# Machine-learning estimates for known or invented materials (not first-principles results)

| Compound | Functional | Remark | Predicted Tauc gap [eV] |
|---|---|---|---|
| Si0.35Hf0.35Al0.21Zr0.09O1.332N0.376 glass | ML-r2SCAN with HSE06's shift | a learned potential made the glass; this method failed a lab check | 4.3 |
| 33.6Al2O3·60.1SiO2·6.3Y2O3 glass | ML-r2SCAN with HSE06's shift | a learned potential made the glass; this method failed a lab check | 6.4 |
| 64.7TiO2·17.6Ta2O5·17.6ZrO2 glass | ML-r2SCAN with HSE06's shift | a learned potential made the glass; this method failed a lab check | 4.2 |
| 86.8SnO2·9.9Ga2O3·3.3GeO2 glass | ML-r2SCAN with HSE06's shift | a learned potential made the glass; this method failed a lab check | 2.3 |
| amorphous Si59B30Li11 oxide | ML-r2SCAN with HSE06's shift | a learned potential made the glass; this method failed a lab check | 7.8 |
| Si0.75Al0.19B0.06O0.341N1.023 glass | ML-r2SCAN with HSE06's shift | a learned potential made the glass; this method failed a lab check | 4.8 |
| amorphous Bi72Al13Sr9Ni6 oxynitride with 32% N | ML-r2SCAN with HSE06's shift | a learned potential made the glass; this method failed a lab check | 2.4 |
| Si0.48Al0.36Zr0.16O1.007N0.542 glass | ML-r2SCAN with HSE06's shift | a learned potential made the glass; this method failed a lab check | 4.0 |
| Ge58As35S7 glass | ML-r2SCAN with HSE06's shift | a learned potential made the glass; this method failed a lab check | 0.5 |
| amorphous Ta79Al16Zr5 oxide | ML-r2SCAN with HSE06's shift | a learned potential made the glass; this method failed a lab check | 4.7 |
| 81TiO2·11.3Y2O3·7.7Al2O3 glass | ML-r2SCAN with HSE06's shift | a learned potential made the glass; this method failed a lab check | 4.2 |
| Sn38Si20Te42 glass | ML-r2SCAN with HSE06's shift | a learned potential made the glass; this method failed a lab check | 0.5 |
| 59.4GeO2·36.5TiO2·4.2Ta2O5 glass | ML-r2SCAN with HSE06's shift | a learned potential made the glass; this method failed a lab check | 4.6 |
| 68.4PbO·31.6Al2O3 glass | ML-r2SCAN with HSE06's shift | a learned potential made the glass; this method failed a lab check | 3.2 |
| Nb6Te20Se74 glass | ML-r2SCAN with HSE06's shift | a learned potential made the glass; this method failed a lab check | 1.0 |
| Si30Sb37Te33 glass | ML-r2SCAN with HSE06's shift | a learned potential made the glass; this method failed a lab check | 0.5 |